The numbers that follow are not calculations or measurements: all are machine-learned estimates of what the specified method would give. Some random noise has been added.

The ML-HSE functional places the cumulative binding energy for the dopant-decorated vacancy Bi2As2V in diamond-cubic Ge (remark: all defects neutral) at about 6.2 eV.
System: the Mn_i defect at the boundary between Ge(100) and a film of Sc0.9Si0.1O1.55 (remark: an idealized interface; a learned potential made the glass); functional: ML-r²SCAN; dopant segregation energy (positive if the dopant prefers the semiconductor interior to every interface site): -1.3 eV.
Question: For the complex formed by Se at the P position and the C interstitial (Se_P–Cᵢ) in zinc-blende InP, what is the binding energy (positive if they attract) (between neutral defects) in ML-HSE? Answer: 1.4 eV.
In the case of a Ru atom occupying a Si lattice site next to an As atom occupying a Si lattice site in zinc-blende SiGe (#216, an ordered alloy), the binding energy E$_b$ (neutral pair from neutral constituents, positive if bound) from ML-HSE is 1.0 eV.
For the Zn_i defect at the interface of VGe2 (CrSi2 type) on SiGe(110) (remark: an idealized interface), ML-r²SCAN gives the best-site segregation energy as -2.1 eV.
For MoO2(100) coated with Cu(111), with a sheet density of 6.1e14 F atoms per cm² at the boundary (remark: not checked against measurements), the ML-r²SCAN interfacial work of separation is 0.6 J m-2.
When a single Cl interstitial bound to a vacancy decorated with three N on adjacent substitutional sites in diamond-cubic Ge (Fd-3m) is treated with ML-HSE, the trap binding energy (last interstitial only, all species neutral, positive if trapped) is about 4.4 eV.
System: an interstitial Al atom at an interface site in the LaPd3/SiGe(100) stack (remark: an idealized interface); functional: ML-r²SCAN; segregation energy: -3.5 eV.
In ML-HSE, the attachment energy (one extra neutral interstitial joining a neutral cluster, positive if bound) associated with interstitial vanadium held at a monovacancy with four C substituted in its first shell in silicon is about 3.4 eV.
The ML-r²SCAN prediction for the dopant segregation energy of N occupying one Si site at the boundary between Si(111) and a film of VRh3 (remark: an idealized interface) is about -2.6 eV.
For Sn(100) bonded to PtSi(210) with N impurities at 1.2e15 cm⁻² in between (remark: this method has passed no lab check, and failed one on pairs that react), the work of separation expected from ML-r2SCAN+rVV10 is 1.5 J m-2.
For the complex binding energy (neutral defects, positive = bound) for a pair made of interstitial silver and arsenic incorporated on the oxygen sublattice in wurtzite beryllium oxide (P6₃mc, hexagonal), the ML-HSE value is about 5.27 eV.
For the CaSi/Si(110) interface with one Li atom in an interstitial position (remark: an idealized interface), we find the ML-r²SCAN bulk-to-interface segregation energy to be -0.3 eV.
With the ML-HSE functional, the complex binding energy (sum of the two neutral formation energies minus that of the neutral pair) for single-layer WSe2 containing one F atom adsorbed on the sheet and an extra Ta atom on the monolayer as nearest neighbours works out to 3.2 eV.
According to ML-r²SCAN, the best-site segregation energy for an interstitial C atom at an interface site in the Sn/Si(100) stack (remark: an idealized interface) equals -0.5 eV.
Result for the SeS3V complex in diamond-cubic Ge (Fd-3m), ML-HSE level, total neutral-cluster binding energy: 8.5 eV.
[ML-HSE] The binding energy Eb (neutral defects, positive = bound) for a Ga_{Ge}-Pd_{Si} pair in zincblende SiGe (F4̄3m, an ordered alloy) is 0.6 eV.
